These calculated values have been blurred a little, so none is exact

| compound | system | method | remark | result |
|---|---|---|---|---|
| monoclinic HfO2 | Al–S defect pair (Al(Hf)–S(O)) | approximate HSE06 hybrid DFT | the host may rearrange around Al_Hf–S_O(+5); Al_Hf–S_O(+5) may not be converged; a level of Al_Hf–S_O may be missing | (+3/+5) defect level above the top of the valence band 0.78 eV |
| orthorhombic Si2N2O | Na hopping between interstitial positions, q = +1 | approximate r2SCAN meta-GGA | - | migration energy (Em) parallel to [0 0 1] 0.74 eV |